Rough figures, taken from calculations and perturbed at random.

Based on approximate r²SCAN+rVV10 with HSE06 band edges, the electron barrier from Cu$_2$ZnSnSe$_4$ into NaErS$_2$ for the NaErS$_2$(10$\bar{1}$4) (R$\bar{3}$m)/Cu$_2$ZnSnSe$_4$(001) (I$\bar{4}$) heterojunction (remark: 4f levels left out) is estimated at about 1.15 eV.
The electron barrier from Sb$_2$Se$_3$ into CaMg$_2$Sb$_2$ for the CaMg$_2$Sb$_2$(0001) (P$\bar{3}$m1)/Sb$_2$Se$_3$(100) (Pnma) heterojunction, according to approximate r²SCAN+rVV10 with HSE06 band edges, is 1.3 eV.
For the Bi$_{12}$SiO$_{20}$(110) (I23)/AlGaAs$_2$(112) (P$\bar{4}$m2) [zincblende (110)] heterojunction, the electron barrier from AlGaAs$_2$ into Bi$_{12}$SiO$_{20}$ at the approximate r²SCAN+rVV10 with HSE06 band edges level of theory is about -0.72 eV.
For reference, the approximate r²SCAN+rVV10 with HSE06 band edges electron barrier from Ba$_2$HfS$_4$ into GeO$_2$ for the GeO$_2$(110) (P4$_2$/mnm)/Ba$_2$HfS$_4$(110) (I4/mmm) heterojunction is -0.6 eV.
Q: What is the approximate r²SCAN+rVV10 with HSE06 band edges electron barrier from CuGaS$_2$ into BiPO$_4$ for the BiPO$_4$(10$\bar{1}$0) (P3$_1$21)/CuGaS$_2$(101) (I$\bar{4}$2d) heterojunction? A: about 0.20 eV.
The approximate r²SCAN+rVV10 with HSE06 band edges electron barrier from ZrO$_2$ into CdTe for the CdTe(110) (F$\bar{4}$3m)/ZrO$_2$(110) (Fm$\bar{3}$m) heterojunction is about -1.12 eV.
Entry for the Ta$_3$N$_5$(110) (Cmcm)/Cr$_2$O$_3$(01$\bar{1}$2) (R$\bar{3}$c) heterojunction: approximate r²SCAN+rVV10 with HSE06 band edges electron barrier from Cr$_2$O$_3$ into Ta$_3$N$_5$ = -0.7 eV.
At the approximate r²SCAN+rVV10 with HSE06 band edges level, the electron barrier from ScNiBi into CuAlSe$_2$ for I-42d CuAlSe2(110) on F-43m ScNiBi(110) is about 0.94 eV.
With the approximate r²SCAN+rVV10 with HSE06 band edges functional, the electron barrier from NaRhO$_2$ into GaN for the GaN(10$\bar{1}$0) (P6$_3$mc)/NaRhO$_2$(0001) (R$\bar{3}$m) heterojunction works out to -1.59 eV.
Density functional theory with approximate r²SCAN+rVV10 with HSE06 band edges puts the electron barrier from ZnS into As$_2$Te$_3$ for the As$_2$Te$_3$(001) (C2/m)/ZnS(100) (F$\bar{4}$3m) heterojunction at about -1.9 eV.
Within approximate r²SCAN+rVV10 with HSE06 band edges, the electron barrier from SrSi$_6$N$_8$ into MoS$_2$ for the MoS$_2$(0001) (R3m)/SrSi$_6$N$_8$(010) (Imm2) heterojunction comes to about -1.81 eV.
Estimated electron barrier from CaSO$_4$ into Gd$_2$Ti$_2$O$_7$ for the Gd$_2$Ti$_2$O$_7$(100) (Fd$\bar{3}$m)/CaSO$_4$(010) (Cmcm) heterojunction (remark: 4f levels left out) (approximate r²SCAN+rVV10 with HSE06 band edges): about -2.2 eV.
Note on C2/c Nb2O5(100) on Fddd Ag2SO4(001): electron barrier from Ag$_2$SO$_4$ into Nb$_2$O$_5$ with approximate r²SCAN+rVV10 with HSE06 band edges is about -0.44 eV.
